| Crystal | Symmetry | System | Functional | Remark | Result |
|---|---|---|---|---|---|
| β-(Al0.75Ga0.25)2O3/β-Al1.25In0.5Ga0.25O3 heterojunction, (−201) orientation, at the in-plane lattice constant of β-In2S3 | - | - | an ML model of a dielectric-dependent hybrid + spin-orbit coupling | this method failed a lab check | hole barrier from the first layer into the second -0.28 eV |
| NiSb/O-terminated diamond (001) Schottky junction | - | - | ML-DFT-r2SCAN | - | interface energy -0.99 J/m² |
| Ru7Cr | Im-3m, cubic | paired Cr-on-Ru and Ru-on-Cr antisites, charge: 0 | ML-DFT-r2SCAN | - | energy to exchange two nearby atoms -0.06 eV |
| FeRuF6 | R-3 | (0001) surface | ML-r²SCAN+U | - | ionization energy 7.44 eV |
| Pd2B/CdZnTe2 (110) Schottky junction | - | - | ML-r²SCAN with HSE06 band edges | this method failed a lab check | electron barrier 0.62 eV |
| LaGe2 | P6/mmm, hexagonal | - | ML-DFT-PBEsol | - | phonon-limited resistivity at 300 K 38.9 μΩ cm |
| amorphous Si74Sn26 oxide | - | - | ML-r²SCAN with HSE06's shift | a learned potential made the glass; this method failed a lab check | predicted Tauc gap 4.46 eV |
| β-Al1.25In0.5Ga0.25O3/β-Al0.25In0.25Ga1.5O3 heterojunction, (001) orientation, at the in-plane lattice constant of β-In0.25Ga1.75O3 | - | - | an ML model of a dielectric-dependent hybrid + spin-orbit coupling | this method failed a lab check | hole barrier from the first layer into the second -0.19 eV |